At the ML-r2SCAN level, the Al4BeS7(11-1) surface (Cc) shows an ionization energy of 6.61 eV.
According to ML-HSE06, AlNaTe2 (I4/mcm) has an electronic permittivity of 6.63.
At the ML-HSE06 level, Ga2InAs3 (Cc) shows an electronic permittivity of 11.1.
At the ML-r2SCAN+rVV10 level, GaCsO2 (Pbca) (temperature: 300) shows a mean lattice thermal conductivity with one isotope of each element at 300 K by the Boltzmann equation in r2SCAN of 1.20 W/(m K).
At the ML-r2SCAN level, TiAl3Na2Cs3F18 (R3m) shows an energy of formation of -3.61 eV/atom.
According to ML-r2SCAN, ReO3 on ZnO(000-1) has an interface energy of 0.82 J/m².
According to ML-r2SCAN+rVV10 with HSE06 band edges, a cubic ZrMo2(110) contact on trigonal SiO2(10-10) (remark: this method failed a lab check) has an electron barrier of 2.90 eV.
At the ML-HSE06 level, the (010) surface of Pb3O5 (Cmce) (from the bulk band edges) shows an ionization energy of 5.96 eV.
According to ML-r2SCAN+U, ScWMoO6 (P-31c) has a bulk modulus of 194 GPa.
According to ML-HSE06+D3, PbPO2I (Cc) has a predicted band gap of 3.23 eV.
At the ML-r2SCAN level, W3In3Ra2N13 (P21/m) shows a mean linear thermal expansion at 300 K of 6.5 ppm/K.
According to ML-r2SCAN+rVV10, ordered K0.75Na1.25BaO2 (C2/c) has a hole mass of 5.7 m_e.
According to ML-HSE06, V2Ca2BaO8 (R-3m) has a predicted band gap of 5.18 eV.
According to ML-r2SCAN+rVV10, NbLa6S8 (Fm-3m) has a bulk modulus of 76 GPa.
According to ML-r2SCAN with HSE06 band edges, As on Si's site in Mg2Si (Fm-3m) (remark: further charges may be stable) has a transition level above valence band (+1/0) of 0.57 eV.
According to ML-r2SCAN with hybrid band edges, amorphous AlGaO3 on Ge7Sn (remark: a learned potential made the glass; this method failed a lab check) has an electron barrier of 1.70 eV.